Estimates, from a fitted model

Columns: ML-estimated band gap energy [eV]; ML-estimated shear modulus [GPa]; ML-estimated volume per atom [Å^3]; ML-estimated thermal conductivity κ [W/(m K)]
SbON, 2.6 19 17.9 5.9
B1 Be2 Co1 O5, 3.1 100 8.3 10
Al1 O4 Se8, 2.6 13 22 1.5
K2ZnSi4O9.9S0.1, 6.3 31 14.6 2.0
As2S2.7Se0.3, 2.2 12 24 1.3
GaAs0.55P0.45, 2.0 50 22 19
Rb2Cd0.32Hg5.68Se7, 1.1 12 30 0.40
Li1.6Zn0.25CuSn0.98O4, 2.6 59 10.2 3.6